## amorphous Ge77N23 oxide
ML-r2SCAN results
remark: a learned potential made the glass
static relative permittivity: 6.11

## KNdS$_2$ (10$\bar{1}$4) [R$\bar{3}$m] on SrZn$_2$P$_2$ (10$\bar{1}$1) [P$\bar{3}$m1]
ML-r2SCAN+rVV10 with HSE06 band edges results
remark: 4f levels left out
valence band step from SrZn$_2$P$_2$ to KNdS$_2$: -1.86 eV